Values estimated by a neural network for real and hypothetical materials (not calculations)

| compound | symmetry | case | method | remark | result |
|---|---|---|---|---|---|
| CaSe(100) on top of CuAlSe$_{2}$(101), lattice match 2 | - | - | ML-r²SCAN+rVV10 with HSE06 band edges | - | VBO (CaSe relative to CuAlSe$_{2}$) -0.3 eV |
| triclinic Sb$_{13}$Al$_{2}$ | P-1 | - | ML-r²SCAN | - | estimated bandgap energy 0.0 eV |
| orthorhombic BiMo$_{2}$O$_{7}$ | Pnma | - | ML-r²SCAN | - | heat of formation -1.9 eV atom⁻¹ |
| rhombohedral Sb | R-3m | single germanium impurity atom | ML-r²SCAN+rVV10 | - | enthalpy of dissolution of the solute from its elemental form 0.3 eV |
| CaIrTe | P213 | (100) surface | ML-r²SCAN | - | surface energy per unit area 0.6 J/m2 |
| a-SiO$_{2}$/a-HfO$_{2}$ interface with Sr–Bi oxide interlayer (cation ratio 75:25) | - | - | ML-r²SCAN | a learned potential made the glass; this method failed a lab check; the HfO2 is largely crystalline | ΔVt -1.14 V |
| tetragonal Ir$_{2}$NbCa | P4/mmm | - | ML-r²SCAN | - | room-temperature resistivity 24 μΩ·cm |
| Ir$_{3}$Zn/ZrO$_{2}$ | - | - | ML-r²SCAN | a learned potential made the glass | work of adhesion W$_{ad}$ for rigid separation 1.8 J/m2 |